{"formula": "calcium scandium oxide CaSc₂O₄", "sg": "Fd3̄m, #227", "xc": "ML-DFT (r2SCAN)", "conduction-band polaron binding energy [meV]": 221}
{"formula": "BaAuBi3", "sg": "I4mm", "xc": "ML-DFT (r2SCAN)", "optical dielectric constant (real part, 633 nm)": -2.7}
{"formula": "calcium indium telluride Ca₄In₃Te₄", "sg": "C2/m, #12", "xc": "ML-DFT (r2SCAN)", "absorption cross section per particle volume (C_abs/V) for a small sphere immersed in water, 400 to 700 nm [μm²/μm³]": 10.4}
{"formula": "Nb₂ZnSeF₁₆", "sg": "P6₃mc, #186", "case": "at 300 K", "xc": "ML-DFT (r2SCAN)", "phonon frequency below which 50% of the heat is carried [cm-1]": 36.0}